To the reader: each result here is what a machine-learned model estimates the named functional would give, not a calculation or measurement. Some random noise has been added.

Evaluating the minimum segregation energy (interface minus semiconductor interior, at the most favourable site) for an interstitial Li atom in the interfacial region of a-SnO$_2$/Si (001) (remark: an idealized interface; a learned potential made the glass) with ML-estimated r2SCAN meta-GGA gives -2.51 eV.
Note on aluminum substituting for boron complexed with sodium substituting for boron in cubic BAs: association energy (positive means attraction) for neutral pair from neutral constituents with ML-estimated HSE06 hybrid DFT is about 0.7 eV.
The table lists the ML-estimated r2SCAN meta-GGA bulk-to-interface segregation energy for an interstitial Zr atom in the interfacial region of Ta$_2$Ni/Si (001) (remark: an idealized interface) as -2.5 eV.
Method: ML-estimated r2SCAN meta-GGA; property: segregation energy; structure: the Hf$_2$Cu/SiGe (110) heterointerface hosting substitutional B (remark: an idealized interface); value: -1.2 eV.
Going by ML-estimated r2SCAN meta-GGA, the segregation energy (best interface site versus semiconductor bulk, negative values favour pile-up) for Au at an interstitial site at the Ge (001) face beneath a layer of Os (remark: an idealized interface) should be -2.1 eV.
If ML-estimated r2SCAN meta-GGA is used for interstitial F sitting between the Lu$_3$Si$_5$ film and the Ge (110) surface (remark: an idealized interface), the resulting bulk-to-interface segregation energy is -1.4 eV.
If you need the relaxed film-substrate work of separation for the RuAl (110)/WC-terminated ζ-Fe2N-type W$_2$C (110) interface after the addition of B impurities at 3.8e14 cm⁻² (remark: this method has passed no lab check, and failed one on pairs that react), ML-estimated r²SCAN+rVV10 gives 4.19 J m⁻².
Question: For interstitial Au next to interstitial Hf in wurtzite GaN (P63mc), what is the pair binding energy (positive means attraction) for neutral pair from neutral constituents in ML-estimated HSE06 hybrid DFT? Answer: 1.66 eV.
The short answer is that the ML-estimated r2SCAN meta-GGA interfacial segregation energy (energy at the preferred interface site, taking the semiconductor interior as zero) for the ScB$_{12}$/Si (001) interface with a single Ru interstitial (remark: an idealized interface) is -2.4 eV.
Using ML-estimated HSE06 hybrid DFT, we find that the binding energy (positive if they attract) (between neutral defects) for the Ti_Zr-Cuᵢ complex in tetragonal ZrSiO₄ (#141) is about 0.99 eV.
For an overlayer of Ce (001) on anti-CdI2-type Ta$_2$C (01-12) with S at 2/3 monolayer coverage at the buried interface (remark: this method has passed no lab check, and failed one on pairs that react), the ML-estimated r²SCAN+rVV10 relaxed interfacial work of separation is 2.6 J m⁻².
According to ML-estimated r2SCAN meta-GGA, the best-site segregation energy for substitutional Be at the interface of Ge (001) with an overlayer of VNi$_2$ (remark: an idealized interface) equals about -0.9 eV.
Next is interstitial F next to interstitial Pd in zinc-blende ZnS (F-43m), where ML-estimated HSE06 hybrid DFT puts the pairing energy (neutral pair from neutral constituents, positive if bound) at 2.5 eV.
Our ML-estimated HSE06 hybrid DFT estimate of the E_bind for neutral pair from neutral constituents (energy released on pairing) for interstitial vanadium complexed with interstitial chlorine in A-lanthanum(III) oxide is 4.0 eV.
For the interstitial binding energy (relative to the existing neutral cluster and a distant neutral interstitial, positive if bound) for the defect in Si (elemental silicon) made by adding one Mo atom in an interstitial position to a monovacancy with two Ga substituted in its first shell, the ML-estimated HSE06 hybrid DFT value is about 2.04 eV.
This section concerns Mo at an interstitial site added to a cluster of one B substituted next to a vacancy in Ge (remark: all defects neutral), whose interstitial trapping energy in ML-estimated HSE06 hybrid DFT is 3.90 eV.
For the work of separation of Ni (001) bonded to rock salt-type MgO (001) with a sheet density of 1.0e15 C atoms per cm² in between (remark: this method failed a lab check: a work of adhesion's change between two substrates), ML-estimated r²SCAN+rVV10 yields about 0.76 J m⁻².
